Estimated by a model fitted to DFT

Crystal, Theory, Remark, Work of separation [J/m2]
Fm-3m Pb(111) on R-3m KLaO2(0001), ML-predicted r2SCAN+rVV10, this method failed a lab check: work of separation, 0.32
La(001) on Pd2Si(10−11) (Fe2P structure), ML-predicted r2SCAN+rVV10, "this method has passed no lab check, and failed one on pairs that react", 3.03
α-BiTaO4 (010)/hexagonal perovskite Ba5Ta4O15 (0001) stack, ML-predicted r2SCAN+rVV10, -, 1.07
cubic YIr2 (100)/hexagonal Mg (0001) stack, ML-predicted r2SCAN+rVV10, -, 2.81
MAX-phase V2GaC (10-10)/orthorhombic BaCeO3 (001) stack, ML-predicted r2SCAN+rVV10, this method failed a lab check: work of separation, 1.42
rhombohedral PdCoO2 (0001)/hexagonal BeO (11-20) stack, ML-predicted r2SCAN+rVV10, this method failed a lab check: work of separation, 1.68
tetragonal CoGa3 (111)/hexagonal Hf3Al3C5 (0001) stack, ML-predicted r2SCAN+rVV10, -, 2.54
TaN (10-10) (P-6m2)/tetragonal TiAlN2 (001) [rock salt (100)] stack, ML-predicted r2SCAN+rVV10, -, 4.14
rhombohedral MoB2 (10-14)/hexagonal NbB2 (0001) stack, ML-predicted r2SCAN+rVV10, -, 5.03
P4/nmm BiOCl(001) on P-4m2 AlGaAs2(100) [zincblende (110)], ML-predicted r2SCAN+rVV10, -, 0.36
hexagonal Pd2Si (10-10)/monoclinic LuTaO4 (11-1) stack, ML-predicted r2SCAN+rVV10, this method failed a lab check: work of separation, 0.85
orthorhombic GaO2H (100)/orthorhombic Si2CN4 (100) stack, ML-predicted r2SCAN+rVV10, -, 1.37